Surrogate-model predictions

estimated r2SCAN+rVV10 predicts that Fm-3m Ba2MgWO6(111) on Pnma NdBO3(011) has a work of separation of 1.85 J/m².
estimated r2SCAN+rVV10 gives a P6_3/mcm Zr5Ge3(0001)/P4/mmm TiAl(110) stack a work of separation of 2.87 J/m².